Estimates from a network trained on simulations for possibly hypothetical materials (not calculations):

Calculations on amorphous Ta47Ge28Ti18Hf7 oxide with ML-r²SCAN+rVV10 (remark: a learned potential made the glass) yield a mass density of 6.10 g/cm³. Calculations on hexagonal Ta3SiS6 (No. 193) with ML-r²SCAN yield a predicted band-gap energy of 0.00 eV. With ML-r²SCAN+rVV10, we obtain for CoSi2(110) on a Ti3O(0001) substrate (remark: this method failed a lab check) a separation work of 4.74 J/m². With ML-r²SCAN, we obtain for Ba4TiPbO8 (P6222) a shear modulus μ of 44.5 GPa. Calculations on Te65Se16Si13Ge6 glass with ML-r²SCAN+D3 (remark: a learned potential made the glass) yield a formation energy of -0.02 eV atom⁻¹. With ML-DD-RSH-CAM, we obtain for a Mo dopant on a vanadium site in monoclinic V2O5 (No. 9) (remark: further charges may be stable) an ε(0/+) − Ev of 2.88 eV. With ML-r²SCAN, we obtain for LuHfTiRu3 (P4mm) an E_f of -0.72 eV atom⁻¹. Calculations on monoclinic Fe5C2(1 1 -1) surface (No. 12) with ML-r²SCAN yield a work function φ of 4.13 eV. With ML-r²SCAN, we obtain for orthorhombic VNbB2 (No. 38) a room-temperature resistivity of 12.5 μΩ cm. Calculations on Pnma Nb2C(100) on P-3m1 BaMg2As2(0001) with ML-r²SCAN+rVV10 with HSE06 band edges (remark: this method failed a lab check) yield an electron injection barrier of 0.24 eV. With ML-PBEsol, we obtain for monoclinic Zn2Ti3Zr2Cl2 (No. 12) a room-temperature resistivity of 105 μΩ cm. With ML-r²SCAN, we obtain for the InZn/amorphous Al2O3 interface (remark: a learned potential made the glass) an unrelaxed work of separation of 0.53 J/m².